Estimates, from a fitted model

# ML-estimated bandgap [electron volts]; ML-estimated highest phonon frequency [meV]
lithium lutetium iridium oxide (LiLu2IrO6) | 0.64, 88.2
V1.9Yb0.1O5 | 2.09, 129
CsPb0.31Sn0.69I3 | 1.30, 13.4
Lu2.8Tm0.2NbO7 | 3.79, 108
Si0.77Sn0.23O2 | 5.96, 141
AgAu(IO3)4 | 2.51, 105
Cu2ZnSnS0.44Se3.56 | 1.06, 37.5
Rb0.1Cs0.9CuScS3 | 1.54, 47.8
DyKSe3Sr | 3.08, 23.7
FeO0.6N1.4C2S2 | 2.89, 250
Ca2PSeICl4 | 2.90, 55.0
KBa2C2O6F | 6.01, 190
RbSbTe3 | 0.80, 23.4
Ir0.91Se1.9S0.1 | 0.79, 39.4
Pb0.79Ba0.21TiO3 | 3.44, 94.4
gadolinium zinc manganese oxide (Gd2ZnMnO6) | 2.28, 80.9
Rb2Sn0.93In0.17I5.83 | 1.22, 21.6
barium strontium calcium sulfide (Ba0.85Sr0.15Ca5S6) | 4.13, 36.7
In0.75Sb1.25Te1.63Se1.37 | 0.55, 23.6
Cd3(SeI)2 | 2.40, 25.1
RbNaMnCdSb2 | 0.58, 26.1
strontium indium selenide (Sr2In2Se5) | 2.17, 30.7
Cs5CrCl8 | 3.33, 33.8
YAsS2O8 | 5.44, 148
Al2BeSe4 (I-4) | 3.87, 58.0
Gd2Hf2S2O5 | 3.41, 78.4
Zr0.3AgTi0.7GaS4 | 1.15, 51.3
BaLa2Te5O2.8S11.2 | 1.88, 80.0
barium gadolinium aluminum selenide (Ba2GdAlSe5) | 2.57, 43.5
Sr2N0.9S0.1Cl | 2.49, 53.0
NiI1.6Br0.4 | 2.12, 30.1
PdFeTaO6 | 1.49, 99.2